{"compound": "BaLa2Pu2Mn3O11", "space_group": "P2_1, monoclinic", "method": "ML-r2SCAN+U", "rigidity modulus [GPa]": 54}
{"compound": "Ca4Sb4O", "space_group": "P-3m1, trigonal", "method": "ML-DFT-r2SCAN", "rigidity modulus [GPa]": 19.0}
{"compound": "intermetallic Y3Rh7Zn2", "space_group": "I4mm, tetragonal", "method": "ML-DFT-r2SCAN", "rigidity modulus [GPa]": 55}
{"compound": "intermetallic CoPt6Al", "space_group": "P4/mmm, tetragonal", "method": "ML-DFT-r2SCAN", "rigidity modulus [GPa]": 90}
{"compound": "intermetallic DyNb2Ga4", "space_group": "I4/mmm, tetragonal", "method": "ML-DFT-r2SCAN", "rigidity modulus [GPa]": 75}
{"compound": "YO(SbO3)", "space_group": "Pcca", "method": "ML-r2SCAN+D4", "rigidity modulus [GPa]": 70}
{"compound": "As2OS2", "space_group": "P1, triclinic", "method": "ML-r2SCAN+rVV10", "rigidity modulus [GPa]": 12.7}
{"compound": "intermetallic Zr3MgIr2In3", "space_group": "I4/mmm, tetragonal", "method": "ML-DFT-r2SCAN", "rigidity modulus [GPa]": 57}
{"compound": "Ta2AlZn4Cu4Ru", "space_group": "R-3m, rhombohedral", "method": "ML-DFT-r2SCAN", "rigidity modulus [GPa]": 63}
{"compound": "Sc4RhAu", "space_group": "P4/mmm", "method": "ML-DFT-r2SCAN", "rigidity modulus [GPa]": 39.9}
{"compound": "HfSnBi2S3O3", "space_group": "P1", "method": "ML-r2SCAN+U", "rigidity modulus [GPa]": 27.4}
{"compound": "Au2AsGe3", "space_group": "P-4m2", "method": "ML-DFT-r2SCAN", "rigidity modulus [GPa]": 15.0}
{"compound": "Ca8ZrInGaP", "space_group": "R-3m, rhombohedral", "method": "ML-DFT-r2SCAN", "rigidity modulus [GPa]": 19.3}
{"compound": "CoAlCrBSe6", "space_group": "P3, trigonal", "method": "ML-r2SCAN+rVV10", "rigidity modulus [GPa]": 28.4}
{"compound": "Zr5Ta3Si2Ge4C4", "space_group": "P6_3/mmc, hexagonal", "method": "ML-DFT-r2SCAN", "rigidity modulus [GPa]": 107}
{"compound": "Zr6ScGeC5", "space_group": "R32, rhombohedral", "method": "ML-DFT-r2SCAN", "rigidity modulus [GPa]": 113}
{"compound": "intermetallic LiRu7Rh4", "space_group": "P-3m1, trigonal", "method": "ML-DFT-r2SCAN", "rigidity modulus [GPa]": 124}
{"compound": "Ca4Te3Mo2Se5", "space_group": "R3m", "method": "ML-r2SCAN+rVV10", "rigidity modulus [GPa]": 18.4}
{"compound": "zinc molybdenum oxide (Zn35MoO36)", "space_group": "P3m1, trigonal", "method": "ML-DFT-r2SCAN", "rigidity modulus [GPa]": 44.0}
{"compound": "NaVO(PO4)", "space_group": "P2_12_12_1, orthorhombic", "method": "ML-r2SCAN+U", "rigidity modulus [GPa]": 42.1}
{"compound": "hafnium ruthenium tantalum oxide (HfRu2Ta3O12)", "space_group": "Cmm2, orthorhombic", "method": "ML-DFT-r2SCAN", "rigidity modulus [GPa]": 98}
{"compound": "Ti6Cr4Ir8RuPt", "space_group": "P4/mbm, tetragonal", "method": "ML-DFT-r2SCAN", "rigidity modulus [GPa]": 121}
{"compound": "intermetallic Y2PtIn3", "space_group": "Pmm2, orthorhombic", "method": "ML-DFT-r2SCAN", "rigidity modulus [GPa]": 39.4}
{"compound": "intermetallic ZrBa2Bi", "space_group": "Cmcm, orthorhombic", "method": "ML-DFT-r2SCAN", "rigidity modulus [GPa]": 14.3}